# ML estimates for materials that may not exist

Ru on Ca's site in CaGeN2 [R-3m] (in the growth that favours it most) was studied in ML-r2SCAN with HSE06 band edges (remark: further charges may be stable), where its ΔH_f (E_F = E_VBM + E_g/2) equals 1.76 eV.

Interstitial S in In3TaS4 [I-43m] (in the growth that favours it most) was studied in ML-r2SCAN+rVV10 with HSE06 band edges (remark: further charges may be stable), where its ΔH_f (E_F = E_VBM + E_g/2) equals 0.79 eV.

A lithium-for-cadmium substitution (Li_Cd) in Cu2CdGeTe2S2 [C2] (in the growth that favours it most) was studied in ML-r2SCAN with HSE06 band edges (remark: further charges may be stable), where its ΔH_f (E_F = E_VBM + E_g/2) equals 0.09 eV.

P on S's site in Si2Se3S [Cm] (in the growth that favours it most) was studied in ML-r2SCAN+rVV10 with HSE06 band edges (remark: further charges may be stable), where its ΔH_f (E_F = E_VBM + E_g/2) equals 1.22 eV.

Interstitial H in InAs [P63mc] was studied in an ML model of the study of a defect (r2SCAN+rVV10, against HSE06's band edges) (remark: further charges may be stable), where its E_f(defect) at E_F = (E_V + E_C)/2 for the most favorable chemical potentials equals 1.57 eV.

Within an ML model of the study of a defect (r2SCAN, against HSE06's band edges), an interstitial gallium atom (Ga_i) in CuInSnSe4 [I-4] (remark: further charges may be stable) is found to have an E_f(defect) at E_F = (E_V + E_C)/2 for the most favorable chemical potentials of 1.72 eV.

Within an ML model of the study of a defect (r2SCAN+rVV10, against HSE06's band edges), Al on Mo's site in HfMo2O8 [P-31c] (remark: further charges may be stable) is found to have an E_f(defect) at E_F = (E_V + E_C)/2 for the most favorable chemical potentials of 4.38 eV.

Within ML-r2SCAN with HSE06 band edges, Fe on Y's site in Y2OS2 [P21/c] (in the growth that favours it most) (remark: further charges may be stable) is found to have a ΔH_f (E_F = E_VBM + E_g/2) of 1.58 eV.

A fluorine self-interstitial (F_i) in KHgF3 [R3c] (in the growth that favours it most) was studied in ML-r2SCAN with HSE06 band edges (remark: further charges may be stable), where its ΔH_f (E_F = E_VBM + E_g/2) equals 0.50 eV.

Within ML-r2SCAN with HSE06 band edges, a missing tin atom (V_Sn) in BeZnSn2As4 [I-4] (in the growth that favours it most) (remark: further charges may be stable) is found to have a ΔH_f (E_F = E_VBM + E_g/2) of 1.71 eV.

A missing magnesium atom (V_Mg) in Cu2MgSiSeS3 [Cm] (in the growth that favours it most) was studied in ML-r2SCAN with HSE06 band edges (remark: further charges may be stable), where its ΔH_f (E_F = E_VBM + E_g/2) equals 0.41 eV.

A tin-for-indium substitution (Sn_In) in InAlP2 [R3m] (in the growth that favours it most) was studied in ML-r2SCAN with HSE06 band edges (remark: further charges may be stable), where its ΔH_f (E_F = E_VBM + E_g/2) equals 0.07 eV.

A missing sulfur atom (V_S) in Sr3O2S [Cc] (in the growth that favours it most) was studied in ML-r2SCAN with HSE06 band edges (remark: further charges may be stable), where its ΔH_f (E_F = E_VBM + E_g/2) equals -0.53 eV.

Within ML-r2SCAN+rVV10 with HSE06 band edges, I on Se's site in GeSb2Se7 [P1] (in the growth that favours it most) (remark: further charges may be stable) is found to have a ΔH_f (E_F = E_VBM + E_g/2) of 1.34 eV.

Within ML-r2SCAN with HSE06 band edges, Ag on In's site in InGa7O12 [P-1] (in the growth that favours it most) (remark: further charges may be stable) is found to have a ΔH_f (E_F = E_VBM + E_g/2) of 2.52 eV.

An yttrium-for-barium substitution (Y_Ba) in BaCu2O2 [I41/amd] (in the growth that favours it most) was studied in ML-r2SCAN with HSE06 band edges (remark: further charges may be stable), where its ΔH_f (E_F = E_VBM + E_g/2) equals 1.91 eV.

A selenium-for-phosphorus substitution (Se_P) in BaP10 [Cmc21] (in the growth that favours it most) was studied in ML-r2SCAN with HSE06 band edges (remark: further charges may be stable), where its ΔH_f (E_F = E_VBM + E_g/2) equals 0.98 eV.

Within ML-r2SCAN with HSE06 band edges, a hafnium self-interstitial (Hf_i) in ScGaHfO5 [P21/m] (in the growth that favours it most) (remark: further charges may be stable) is found to have a ΔH_f (E_F = E_VBM + E_g/2) of 2.25 eV.

A missing strontium atom (V_Sr) in LiSrAlSb2 [P3m1] (in the growth that favours it most) was studied in ML-r2SCAN with HSE06 band edges (remark: further charges may be stable), where its ΔH_f (E_F = E_VBM + E_g/2) equals 1.22 eV.

An interstitial iron atom (Fe_i) in Ca3Ga4O9 [Cmm2] was studied in an ML model of the study of a defect (r2SCAN, against HSE06's band edges, with one trapped carrier's self-interaction removed) (remark: further charges may be stable), where its E_f(defect) at E_F = (E_V + E_C)/2 for the most favorable chemical potentials equals 0.45 eV.

Within ML-r2SCAN+rVV10 with HSE06 band edges, Cs vacancy in CsSbS2 [P61] (in the growth that favours it most) (remark: further charges may be stable) is found to have a ΔH_f (E_F = E_VBM + E_g/2) of 0.47 eV.

A missing selenium atom (V_Se) in Tl2HfSe3 [P21/m] was studied in an ML model of the study of a defect (r2SCAN+rVV10, against HSE06's band edges) (remark: further charges may be stable), where its E_f(defect) at E_F = (E_V + E_C)/2 for the most favorable chemical potentials equals 1.39 eV.

An interstitial magnesium atom (Mg_i) in Sn3GeO8 [Immm] was studied in an ML model of the study of a defect (r2SCAN, against HSE06's band edges) (remark: further charges may be stable), where its E_f(defect) at E_F = (E_V + E_C)/2 for the most favorable chemical potentials equals -0.36 eV.

A nitrogen-for-oxygen substitution (N_O) in lithium chlorite [P42/ncm] (in the growth that favours it most) was studied in ML-r2SCAN with HSE06 band edges (remark: further charges may be stable), where its ΔH_f (E_F = E_VBM + E_g/2) equals 3.73 eV.